Please note that all values here are machine-learned estimates of the indicated method's results, not actual calculations or measurements. Some random noise has been added.

Applied to Be at a site normally held by Si where YIn3 meets Si(001) (remark: an idealized interface), ML-r2SCAN gives the dopant segregation energy (best interface site relative to the semiconductor interior, negative if the interface is preferred) as about -1.5 eV.
For Be (hcp) on Si(110) with N on the Si sublattice at the interface (remark: an idealized interface), ML-r2SCAN gives the segregation energy (dopant energy at the best interface site minus that inside the semiconductor) as -2.60 eV.
The ML-r2SCAN functional places the dopant segregation energy for substitutional Bi on the Ge site at the Pt3Sn (relaxed from COD 1523555)/Ge(001) interface (remark: an idealized interface) at -1.6 eV.
Within ML-r2SCAN, the segregation energy for a single Ru interstitial at the boundary between Ge(110) and a film of NbGe2 (CrSi2 type) (remark: an idealized interface) comes to -3.3 eV.
Evaluating the interfacial segregation energy for one O atom in an interstitial position where amorphous B0.9Hf0.1O1.55 meets Si(001) (remark: an idealized interface; a learned potential made the glass) with ML-r2SCAN gives -0.8 eV.
For the segregation energy (energy change on moving the dopant from inside the semiconductor to its most stable interface site) for one Ni atom in an interstitial position at the boundary between Si(001) and a film of Ti2AlN (MAX phase) (remark: an idealized interface), the ML-r2SCAN value is -1.0 eV.
The ML-r2SCAN prediction for the interfacial segregation energy of As on a host lattice site at the plane of contact between Pt2Si and Si(110) (remark: an idealized interface) is -0.8 eV.
The entry for Bi on the Ge sublattice at the interface of Ge(001) with an overlayer of amorphous HfO2 (remark: an idealized interface; a learned potential made the glass) records the ML-r2SCAN dopant segregation energy (best interface site relative to the semiconductor interior, negative if the interface is preferred) as about -0.7 eV.
Property: best-site segregation energy (interface minus semiconductor interior); system: the Ir2Si/Si(111) interface with the Zr interstitial (remark: an idealized interface); ML-r2SCAN value: -4.08 eV.
Entry for F at an interstitial site at the interface of Si(001) with an overlayer of amorphous Ta0.9Nb0.1O2.5 (remark: an idealized interface; a learned potential made the glass): ML-r2SCAN bulk-to-interface transfer energy (dopant energy at the best interface site minus that in the semiconductor) = -2.3 eV.
In the case of one Ti atom in an interstitial position located at the Ge(110)/NbGe2 (CrSi2 type) boundary (remark: an idealized interface), the segregation energy (dopant energy at the best interface site minus that inside the semiconductor) from ML-r2SCAN is about -2.61 eV.
For reference, the ML-r2SCAN bulk-to-interface segregation energy for a single N interstitial in the interfacial region of Mo3Ge/SiGe(110) (remark: an idealized interface) is -1.7 eV.
Our ML-r2SCAN estimate of the segregation energy per atom (most stable interface position minus a position inside the semiconductor) for the Rh2Sb (relaxed from COD 7222905)/Si(001) interface with interstitial Ni (remark: an idealized interface) is about -1.38 eV.
